# Predictions of a model fitted to DFT for real and hypothetical materials (not simulated directly)

| Formula | Symmetry | Case | Theory | Remark | Result |
|---|---|---|---|---|---|
| ScPd3 on AlN(10-10) | - | - | ML-r2SCAN | - | interface energy per unit area 1.69 J m-2 |
| CuScP2O6 | P-31c | (0001) surface, from the bulk band edges | ML-HSE06 | - | ionization potential 6.40 eV |
| amorphous Te7As11Ge10S72 | - | - | ML-r2SCAN | a learned potential made the glass | static relative permittivity 7.28 |
| C8H21Cl2NOPdS2 | P-1 | - | ML-r2SCAN+rVV10 | - | hole mass 18.3 m0 |
| ScAl6In3B2O18 | Amm2, no. 38 | - | ML-r2SCAN | - | incompressibility 198 GPa |
| amorphous Zr55Y24Bi21 oxide | - | - | ML-r2SCAN+rVV10 | a learned potential made the glass | E 107 GPa |
| Sr2NiS3 | Immm | Sr migration by the vacancy mechanism, charge: 2, path: the easiest | ML-r2SCAN on a learned potential's paths | - | E_mig 1.04 eV |
| Ti0.8La0.2O1.9 gate dielectric on Ge | - | - | ML-r2SCAN with hybrid band edges | a learned potential made the glass; this method failed a lab check | conduction-band offset (insulator minus the semiconductor) 1.45 eV |
| quicksilver | I41/amd, no. 141 | dilute-limit Se incorporation | ML-r2SCAN | - | impurity solution energy relative to its pure element -0.02 eV |
| amorphous Si20Sb29S51 (at.%) | - | - | ML-r2SCAN+D3 | a learned potential made the glass | energy of formation (E_form) -0.40 eV/atom |
| ZrMoO5 | P21/c, no. 14 | absolute temperature 300 K | ML-r2SCAN | - | isotopically pure lattice thermal conductivity 2.27 W m⁻¹ K⁻¹ |
| junction between KTa0.25Nb0.75O3 and SrSnO3 (substrate: BiYO3(001)) | - | - | an ML model of a dielectric-dependent hybrid+SOC | this method failed a lab check | valence-band offset (first layer minus the second layer) 0.77 eV |
| Cu3Au(111)/single-layer HfS2 junction | - | - | ML-r2SCAN+rVV10 | - | unrelaxed work of adhesion 0.80 J m-2 |
| (11-21) Li8Re3Br20 surface | P-31m, no. 162 | - | ML-r2SCAN+rVV10 | - | ionization potential 6.30 eV |
| GaSb(110)/NbAs(001) junction | - | - | ML-r2SCAN+rVV10 | this method failed a lab check | separation work 2.70 J m-2 |
| NbO1.82N0.45 gate dielectric on InP | - | - | ML-r2SCAN with hybrid band edges | a learned potential made the glass; this method failed a lab check | conduction-band offset (insulator minus the semiconductor) 0.96 eV |